Estimates, from a fitted model

ML-estimated band gap [eV]
TlGa0.9Sc0.1Te2 is 0.93
In2FeTe0.15S3.85 is 1.35
Cs4Na3Dy3Te8 is 1.97
Ag1 Bi1 Ge2 S6 is 1.71
Co1 Cu1 Mo3 O8 is 1.05
Ge0.45Sn0.55Sb2Te4 is 0.38
Sr0.68Ba1.32SnO4 is 4.24
Br1 O3 is 3.77